Values estimated by a neural network for known or invented materials (not calculations)

CdTl$_2$SiSe$_4$ (I$\bar{4}$2m), neutral missing Se atom (V$_\text{Se}$), Se-rich limit by ML-r2SCAN+rVV10 → formation enthalpy 2.2 eV
potassium cobalt iridium sulfide K$_4$CoIr$_3$S$_8$ (R$\bar{3}$m), neutral missing Ir atom (V$_\text{Ir}$), Ir-rich limit by ML-r2SCAN+rVV10 → formation enthalpy 2.6 eV
Mn7NiTe7RuO24 (Pnma), neutral O vacancy, O-rich by ML-r²SCAN → formation enthalpy 2.4 eV
ScAg2In (Fm-3m), neutral Sc vacancy, Sc-rich by ML-r²SCAN → formation enthalpy 1.6 eV
Tl$_2$GeS$_3$ (P2$_1$/c), neutral missing S atom (V$_\text{S}$), S-rich limit by ML-r2SCAN+rVV10 → formation enthalpy 1.5 eV
BaMo2S3 (P-1), neutral S vacancy, S-rich by ML-r2SCAN+rVV10 → formation enthalpy 3.7 eV
neodymium molybdenum oxide Nd$_2$Mo$_3$O$_{12}$ (Pbcn), neutral missing O atom (V$_\text{O}$), O-rich limit by ML-r2SCANh → formation enthalpy 5.3 eV
lithium magnesium gallium sulfide LiMg$_2$GaS$_4$ (I$\bar{4}$2m), neutral missing Li atom (V$_\text{Li}$), Li-rich limit by ML-r2SCAN+rVV10 → formation enthalpy 4.3 eV
copper nickel hafnium oxide CuNiHfO$_4$ (P$\bar{1}$), neutral missing Hf atom (V$_\text{Hf}$), Hf-rich limit by ML-r2SCAN+U → formation enthalpy 13.3 eV
zirconium vanadium oxide ZrVO$_4$ (I4$_1$/a), neutral missing vanadium atom (Va$_\text{V}$), V-rich limit by ML-r2SCAN+U → formation enthalpy 6.1 eV
magnesium barium sulfide MgBaS$_2$ (P$\bar{4}$m2), neutral missing S atom (V$_\text{S}$), S-rich limit by ML-r²SCAN → formation enthalpy 4.6 eV
lanthanum copper oxide LaCu$_3$O$_6$ (Cccm), neutral missing O atom (V$_\text{O}$), O-rich limit by ML-r²SCAN → formation enthalpy 1.3 eV
AuPS$_4$ (P$\bar{1}$), neutral missing S atom (V$_\text{S}$), S-rich limit by ML-r2SCAN+rVV10 → formation enthalpy 1.1 eV
Pd2HfSn (P4/mmm), neutral Pd vacancy, Pd-rich by ML-r²SCAN → formation enthalpy 1.3 eV
intermetallic Sr$_6$TiAlZn$_6$ (P6$_3$/mmc), neutral missing Sr atom (V$_\text{Sr}$), Sr-rich limit by ML-r²SCAN → formation enthalpy 1.3 eV
aluminum tantalum nitride AlTa$_3$N$_6$ (P$\bar{4}$m2), neutral missing Ta atom (V$_\text{Ta}$), Ta-rich limit by ML-r²SCAN → formation enthalpy 8.6 eV
ZrPt2Cu (P4/mmm), neutral Pt vacancy, Pt-rich by ML-r²SCAN → formation enthalpy 2.1 eV
TaCu$_3$TeSe$_3$ (R3m), neutral missing Te atom (V$_\text{Te}$), Te-rich limit by ML-HSE → formation enthalpy 3.8 eV
Fe2PtSi (P42/mmc), neutral Fe vacancy, Fe-rich by ML-r²SCAN → formation enthalpy 0.8 eV
niobium aluminum carbide Nb$_{12}$Al$_3$C$_8$ (P6$_3$/mcm), neutral missing Al atom (V$_\text{Al}$), Al-rich limit by ML-r²SCAN → formation enthalpy 2.7 eV
intermetallic Ti$_5$Ga$_3$ (I4/mcm), neutral missing Ga atom (V$_\text{Ga}$), Ga-rich limit by ML-r²SCAN → formation enthalpy 2.9 eV
Li7Zr3Ga2O4 (I4mm), neutral Zr vacancy, Zr-rich by ML-r²SCAN → formation enthalpy 2.1 eV
Ag4Cd8Si3O16 (P-3m1), neutral O vacancy, O-rich by ML-HSE → formation enthalpy 2.8 eV
intermetallic FeZr$_{13}$ (C2/m), neutral missing Zr atom (V$_\text{Zr}$), Zr-rich limit by ML-r²SCAN → formation enthalpy 2.0 eV
Be$_2$B$_2$O$_5$ (C2/c), neutral missing O atom (V$_\text{O}$), O-rich limit by ML-r2SCAN+rVV10 → formation enthalpy 7.2 eV
Hf2Mn3Cu5O14 (P-1), neutral O vacancy, O-rich by ML-r2SCAN+rVV10 → formation enthalpy 2.8 eV
zinc tin sulfide Zn$_2$SnS$_4$ (I$\bar{4}$2m), neutral missing Zn atom (V$_\text{Zn}$), Zn-rich limit by ML-r2SCAN+rVV10 → formation enthalpy 4.2 eV
HgSnCdCa$_3$S$_6$ (C2/c), neutral missing S atom (V$_\text{S}$), S-rich limit by ML-r²SCAN → formation enthalpy 2.4 eV
osmium sulfide OsS$_2$ (Pbca), neutral missing S atom (V$_\text{S}$), S-rich limit by ML-r2SCAN+rVV10 → formation enthalpy 4.0 eV
La21CoIr2 (C2), neutral Co vacancy, Co-rich by ML-r²SCAN → formation enthalpy 0.6 eV
intermetallic Sc$_8$Ni$_2$Ru (C2/m), neutral missing Ni atom (V$_\text{Ni}$), Ni-rich limit by ML-r2SCAN+rVV10 → formation enthalpy 1.8 eV
Y2SiO4S (Pc), neutral O vacancy, O-rich by ML-r²SCAN → formation enthalpy 6.0 eV